Estimated by a model fitted to DFT

[estimated HSE06] molybdenite (molybdenum disulfide) in P63/mmc, oxygen-on-sulfur substitution next to an iron interstitial defect (remark: shallow levels aren't counted): transition level above valence band (+1/0) = 1.24 eV
[surrogate HSE06] zircon (ZrSiO4), potassium-on-silicon substitution next to a silicon vacancy (remark: shallow levels aren't counted): transition level above valence band (-2/-3) = 3.08 eV
[surrogate HSE06] wurtzite AlN in P63mc, Mg on Al's site next to Re on Al's site (remark: shallow levels aren't counted): transition level above valence band (+2/+1) = 0.75 eV
[estimated HSE06] bixbyite In2O3 in Ia-3, Sr on In's site next to Ti on In's site (remark: shallow levels aren't counted): transition level above valence band (+2/+1) = 0.13 eV
[surrogate HSE06] monoclinic ordered Hf0.5Zr0.5O2 in Pc, strontium-on-hafnium substitution next to a tungsten-on-hafnium substitution, chemically ordered alloy (remark: shallow levels aren't counted): transition level above valence band (+2/0) = 0.9 eV
[surrogate HSE06] gallium arsenide (GaAs), zirconium-on-gallium substitution next to a hydrogen interstitial defect (remark: shallow levels aren't counted): transition level above valence band (+2/0) = 0.39 eV
[ML-HSE06] C-type yttrium oxide, tellurium-on-oxygen substitution next to a zirconium-on-yttrium substitution (remark: shallow levels aren't counted): transition level above valence band (-1/-2) = 5.65 eV
[ML-predicted HSE06] cubic cuprous oxide (Cu2O) in Pn-3m, hafnium-on-copper substitution next to a lutetium-on-copper substitution (remark: shallow levels aren't counted): transition level above valence band (+2/+1) = 0.93 eV
[ML-HSE06] orthorhombic hafnium oxide (HfO2) in Pca21, yttrium-on-hafnium substitution next to interstitial oxygen (remark: shallow levels aren't counted): transition level above valence band (-1/-3) = 2.45 eV
[ML-predicted HSE06] 4H-silicon carbide, chlorine-on-carbon substitution next to a strontium-on-silicon substitution (remark: shallow levels aren't counted): transition level above valence band (+2/+1) = 0.6 eV
[ML-estimated HSE06] C in Fd-3m, N on C's site next to interstitial Li (remark: shallow levels aren't counted): transition level above valence band (+1/0) = 2.31 eV
[ML-HSE06] theta-Al2O3 in C2/m, Li on Al's site next to a vacancy of O (remark: shallow levels aren't counted): transition level above valence band (+2/+1) = 0.18 eV
[ML-estimated HSE06] α-quartz SiO2 in P3221, Nb on Si's site next to interstitial Cr (remark: shallow levels aren't counted): transition level above valence band (+2/+1) = 2.86 eV
[surrogate HSE06] anatase titanium dioxide, boron-on-titanium substitution next to a silicon-on-titanium substitution (remark: shallow levels aren't counted): transition level above valence band (+1/0) = 0.95 eV
[estimated HSE06] β-gallium oxide in C2/m, aluminum-on-gallium substitution next to an iron-on-gallium substitution (remark: shallow levels aren't counted): transition level above valence band (0/-1) = 3.78 eV
[surrogate HSE06] silicon (Si), gold substitutional next to a beryllium substitutional (remark: shallow levels aren't counted): transition level above valence band (0/-1) = 0.33 eV
[surrogate HSE06] CaF2 in Fm-3m, P on F's site next to interstitial Na (remark: shallow levels aren't counted): transition level above valence band (+1/0) = 4.53 eV
[ML-HSE06] monoclinic IGZO (InGaZnO4) in P2/m, sulfur-on-oxygen substitution next to an indium vacancy, chemically ordered alloy (remark: shallow levels aren't counted): transition level above valence band (+3/+2) = 1.33 eV
[ML-estimated HSE06] gallium nitride (GaN), bromine-on-nitrogen substitution next to a zirconium-on-gallium substitution (remark: shallow levels aren't counted): transition level above valence band (+3/+1) = 2.29 eV
[surrogate HSE06] monoclinic zirconia in P21/c, titanium-on-zirconium substitution next to a tungsten-on-zirconium substitution (remark: shallow levels aren't counted): transition level above valence band (+3/+2) = 0.1 eV
[ML-HSE06] argutite (germanium dioxide), calcium-on-germanium substitution next to a hafnium-on-germanium substitution (remark: shallow levels aren't counted): transition level above valence band (+1/0) = 0.27 eV
[surrogate HSE06] magnesium oxide (MgO), germanium-on-magnesium substitution next to a lithium-on-magnesium substitution (remark: shallow levels aren't counted): transition level above valence band (+1/-1) = 4.67 eV
[ML-HSE06] 2H-tungsten disulfide in P63/mmc, nitrogen-on-sulfur substitution next to an antimony-on-tungsten substitution (remark: shallow levels aren't counted): transition level above valence band (-1/-2) = 0.81 eV
[ML-HSE06] zinc oxide (ZnO), zirconium-on-zinc substitution next to an iron interstitial defect (remark: shallow levels aren't counted): transition level above valence band (+4/+3) = 0.64 eV